Estimates, from a fitted model

Columns: ML-estimated band gap [electron volts]; ML-estimated shear modulus [GPa]
Na₂HgGeS₄ = 2.62 11
Ba₃Bi₂Cl₂O₅ = 3.33 19
Cs₃Bi₀.₃₄Sb₁.₆₆Br₉ = 2.45 7.3
K₆Ta₂.₇₈Nb₁.₂₂S₂₂ = 1.93 11
CsZn₂BBr₂O₃ = 5.95 12
AuFSe = 1.71 13
KNbS₂O₇ = 3.73 18
Sr10CaNb4P2O26 = 4.06 52
Ca₄Mg₁₁Sb₁₀ = 1.13 27
Sr₄SbAsS = 1.39 26
CsSbMoO6 = 3.05 41
Ge₀.₀₁Sn₀.₉₉S = 1.13 21
Al0.94B0.06N = 5.92 130
NdTiLiO4 = 3.93 68
SrTePdO₆ = 2.01 45
tetragonal NaPS₃ [P4₂/mnm, no. 136] = 2.76 8